Approximate values from a learned model

ML-r2SCAN meta-GGA gives TaW3 [P4/mmm] a spectral reflectance R(λ) at 550 nm of 53 %.

ML-r2SCAN meta-GGA predicts that Sc3HfZn2 [P4/mmm] has an absorptive part of the interband relative permittivity at 5 eV of 6.5.

ML-r2SCAN meta-GGA gives InPdTi₂ [Pmmn] a spectral reflectance R(λ) at 450 nm of 48 %.

ML-r2SCAN meta-GGA gives InAg₂YO₄ [P3̄m1] an average phonon frequency ⟨ω⟩ of 280 cm-1.

ML-r2SCAN meta-GGA gives ordered Si₀.₂₅Sn₀.₇₅Ge₂Ni₂ [Amm2] a volume-normalised absorption cross-section of a small spherical particle in water over 700–1350 nm of 4.7 μm²/μm³.

ML-r2SCAN meta-GGA gives CaAl2Fe [P4/mmm] an absorptive part of the interband relative permittivity at 5 eV of 6.3.

ML-r2SCAN meta-GGA predicts that CsKO [P4/nmm] has a longitudinal sound velocity of 3.0 km/s.

ML-r2SCAN+U gives WNiCr₂Ca₄O₁₃ [P1̄] a magnetic moment of 0.06 μ_B/atom.

ML-r2SCAN meta-GGA gives Zn₂As₇ [P3̄1m] a minimum unscreened plasma frequency of 2.9 eV.

ML-r2SCAN meta-GGA predicts that MgSnAs₂O₈ [Pc] has a maximum ωLO(Γ) of 967 cm-1.

ML-r2SCAN meta-GGA predicts that terbium borate (TbBO₃) [Amm2] has a centre of the most intense infrared absorption band of 1263 cm-1.

ML-r2SCAN meta-GGA gives I₂H₈SBr [P2₁/m] a band gap Eg neglecting spin-orbit coupling (r2SCAN) of 3.1 eV.

ML-r2SCAN meta-GGA gives Ba₃IrNb₁₂ [Pmmm] a spectral reflectance R(λ) at 450 nm of 55 %.

ML-r2SCAN meta-GGA predicts that Zr₂Ba₃O₇ [Fmm2] has a maximum longitudinal piezoelectric strain coefficient of 10 pC/N.

ML-r2SCAN meta-GGA predicts that Ga₂Au₈Mn [C2/m] has a universal anisotropic index of 1.8.

ML-r2SCAN meta-GGA gives AuPt₂InZr₃ [Pnna] a lowest bulk plasmon energy of 13 eV.